Estimated by a model fitted to DFT

compound	theory	remark	work of separation (WoS) [J m-2]
P42/m PdS(101) on I41/amd ZrSiO4(100)	estimated r2SCAN+rVV10	-	0.46
I4/mmm Pt2Si(112) on Pm-3m LaSn3(110)	estimated r2SCAN+rVV10	-	2.27
TiS3(001) covered by Au(110)	estimated r2SCAN+rVV10	this method failed a lab check: work of separation	0.78
Pr2O2S(0001) covered by Ag(110)	estimated r2SCAN+rVV10	this method failed a lab check: work of separation	0.79
P63/mmc AuSn(10-11) on I-4 BAsO4(100)	estimated r2SCAN+rVV10	this method failed a lab check: work of separation	0.54
cubic ZnS(110) covered by ThTe(111)	estimated r2SCAN+rVV10	this method failed a lab check: work of separation	1.49
Mg(0001) covered by Cu(100)	estimated r2SCAN+rVV10	-	2.31
CaTiO3(010) covered by LuMg(100)	estimated r2SCAN+rVV10	this method failed a lab check: work of separation	3.84
Ta2N(0001) covered by Mo2C(010)	estimated r2SCAN+rVV10	-	5.6
InGa3N4(010) [wurtzite (11-20)] covered by Na(111)	estimated r2SCAN+rVV10	this method failed a lab check: work of separation	1.28
HgPo(100) covered by Ir3Ge7(100)	estimated r2SCAN+rVV10	-	1.12
I-42d CuAlSe2(110) on Pnma LaFeO3(100)	estimated r2SCAN+rVV10	-	1.63
Ti3AlC(100) covered by In(101)	estimated r2SCAN+rVV10	-	2.21
Im-3m W(111) on Fd-3m HfW2(100)	estimated r2SCAN+rVV10	-	5.77
CoSi2(110) covered by LaCuO3(11-20)	estimated r2SCAN+rVV10	-	4.01
Fd-3m LuRh2(100) on Pnma LaBO3(101)	estimated r2SCAN+rVV10	this method failed a lab check: work of separation	1.84